Rough figures, taken from calculations and perturbed at random.

Approximate r2SCAN meta-GGA grain boundary segregation energy for the lowest-energy site for Si-doped hcp-Co at 850 K: -0.22 eV.
Turning to the Au(Ag) alloy at 600 K, the approximate r2SCAN meta-GGA grain boundary segregation energy for the lowest-energy site amounts to about -0.1 eV.
The grain boundary segregation energy for the lowest-energy site obtained with approximate r2SCAN meta-GGA for the Co(Ta) alloy at 700 K is -1.0 eV.
In this work, the grain boundary segregation energy for the lowest-energy site for the Co(Nb) alloy at 650 K at the approximate r2SCAN meta-GGA level is about -1.16 eV.
With approximate r2SCAN meta-GGA, the grain boundary segregation energy for the lowest-energy site for the Pd(H) alloy at 550 K is about -0.34 eV.
The grain boundary segregation energy for the lowest-energy site obtained with approximate r2SCAN meta-GGA for Na-doped hcp-Co at 600 K is about -0.81 eV.
In the approximate r2SCAN meta-GGA description of the Cu(Mo) alloy at 750 K, the grain boundary segregation energy for the lowest-energy site is -0.63 eV.
Density functional theory with approximate r2SCAN meta-GGA puts the grain boundary segregation energy for the lowest-energy site for the Ag(Nb) alloy at 450 K at about 0.0 eV.
The table lists the approximate r2SCAN meta-GGA grain boundary segregation energy for the lowest-energy site for the Ti(Be) alloy at 500 K as -0.20 eV.
The table lists the approximate r2SCAN meta-GGA grain boundary segregation energy for the lowest-energy site for the Ta(Ag) alloy at 400 K as about -0.2 eV.
With exchange and correlation described by approximate r2SCAN meta-GGA, the grain boundary segregation energy for the lowest-energy site for the W(As) alloy at 550 K is -2.36 eV.
For a system consisting of the Ir(In) alloy at 400 K, the approximate r2SCAN meta-GGA grain boundary segregation energy for the lowest-energy site is about -0.9 eV.
